Estimated by a model fitted to DFT

* ZnTe, Al hopping between interstitial positions, net charge 0: ML-r²SCAN migration barrier 1.04 eV
* 4H-SiC [P6₃mc], Al substitutional on C paired with a Mg substitutional on Si (Al_C–Mg_Si): estimated HSE06 pairing energy (positive means attraction) for Al_C⁺¹ + Mg_Si⁻¹ -> (Al_C-Mg_Si)⁰ 2.21 eV
* cubic Y₂O₃ [Ia3̄], Cl substitutional on O paired with a W substitutional on Y (Cl_O–W_Y): ML-estimated HSE06 (remark: shallow levels aren't counted) (+4/+3) thermodynamic transition level above the valence band edge 2.01 eV
* Si2N2O [Cmc21], Te on N's site next to interstitial Cl: ML-predicted HSE06 pairing energy (positive means attraction) for Te_N⁺¹ + Clᵢ⁰ -> (Te_N-Clᵢ)⁺¹ 0.89 eV
* ZnO, Na substitutional on Zn paired with a Ta substitutional on Zn (Na_Zn–Ta_Zn): surrogate HSE06 pairing energy (positive means attraction) for Na_Zn⁻¹ + Ta_Zn⁺² -> (Na_Zn-Ta_Zn)⁺¹ 1.06 eV
* monoclinic Ga₂O₃, Ti substitutional on Ga paired with a W substitutional on Ga (Ti_Ga–W_Ga): estimated HSE06 (remark: shallow levels aren't counted) (+4/+3) thermodynamic transition level above the valence band edge 1.5 eV
* CuAu-type GaInAs₂, Cl substitutional on As paired with a Zr substitutional on Ga (Cl_As–Zr_Ga), long-range-ordered alloy: ML-estimated HSE06 pairing energy (positive means attraction) for Cl_As⁺² + Zr_Ga⁺¹ -> (Cl_As-Zr_Ga)⁺³ -0.43 eV
* polar orthorhombic HfO₂ [Pca2₁], diffusion of Hf-site Ba via Hf vacancies, net charge -6: surrogate r²SCAN migration barrier 3 eV
* zircon-type ZrSiO₄, Ta substitutional on Zr paired with an Y substitutional on Si (Ta_Zr–Y_Si): ML-predicted HSE06 (remark: shallow levels aren't counted) (-1/-2) thermodynamic transition level below the conduction band edge 0.36 eV
* monoclinic ZrO2 [P21/c], Ti on Zr's site next to Ti on Zr's site: ML-predicted HSE06 pairing energy (positive means attraction) for Ti_Zr⁰ + Ti_Zr⁺¹ -> (Ti_Zr-Ti_Zr)⁺¹ 0.17 eV
* AlAs, diffusion of As-site F via As vacancies, triply positive: ML-predicted r²SCAN migration barrier 2.37 eV
* ZrHfO₄ [Pc], Re substitutional on Hf paired with an interstitial C atom (Re_Hf–Cᵢ), long-range-ordered alloy: surrogate HSE06 (remark: shallow levels aren't counted) (-1/-2) thermodynamic transition level above the valence band edge 4.26 eV